Surrogate-model predictions

When LaNi₂(111) (Fd3̄m) covered by ErSb(100) (Fm3̄m) is calculated with ML-estimated r²SCAN+rVV10, the ideal work of separation (W_sep) is 1.66 J/m².

We ran ML-estimated r²SCAN+rVV10 on CaS(100) (Fm3̄m) covered by BaS₃(101) (P4̄2₁m) and found that its ideal work of separation (W_sep) is 0.36 J/m².

We ran ML-estimated r²SCAN+rVV10 on Sn(100) on N-ended Ta2N(0001) (ε-Fe2N structure) (remark: this method has passed no lab check, and failed one on pairs that react) and found that its separation work is 0.98 J/m².

We ran ML-estimated r²SCAN+rVV10 on HfPdSn(100) (F4̄3m) covered by BaSnO₃(100) (Pm3̄m) and found that its ideal work of separation (W_sep) is 2.25 J/m².

When Sb₂Te₂Se(0001) (R3̄m) covered by Sr₃SnO(100) (Pm3̄m) is calculated with ML-estimated r²SCAN+rVV10 (remark: this method failed a lab check: work of separation), the ideal work of separation (W_sep) is 1.11 J/m².

We ran ML-estimated r²SCAN+rVV10 on LuPd(110) (Pm3̄m) covered by TiSi₂(001) (Fddd) and found that its ideal work of separation (W_sep) is 2.7 J/m².

We ran ML-estimated r²SCAN+rVV10 on MgAu(100) (Pm3̄m) covered by Ni₃Si(100) (Pm3̄m) and found that its ideal work of separation (W_sep) is 3.11 J/m².

When TiTe₂(0001) (P3̄m1) covered by Nb₃Pt(111) (Pm3̄n) is calculated with ML-estimated r²SCAN+rVV10, the ideal work of separation (W_sep) is 2.37 J/m².

We ran ML-estimated r²SCAN+rVV10 on HgPo(110) (Fm3̄m) covered by Ni₃Si(110) (Pm3̄m) and found that its ideal work of separation (W_sep) is 2.74 J/m².

When I41md NbP(001) on I-42d AgInSe2(110) is calculated with ML-estimated r²SCAN+rVV10 (remark: this method failed a lab check: work of separation), the ideal work of separation (W_sep) is 2.42 J/m².

When Pmn21 Te2SO7(010) on P63mc BeO(11-20) is calculated with ML-estimated r²SCAN+rVV10, the ideal work of separation (W_sep) is 0.31 J/m².

When Pm-3m YPt3(111) on Pm-3m BaNbO3(110) is calculated with ML-estimated r²SCAN+rVV10, the ideal work of separation (W_sep) is 1.78 J/m².